Compound  Theory  Remark  Predicted Tauc gap [eV]
non-crystalline Ge–Si–S (39 at.% Ge, 30 at.% Si and 31 at.% S)  ML-r2SCAN with HSE06's shift  a learned potential made the glass; this method failed a lab check  1.02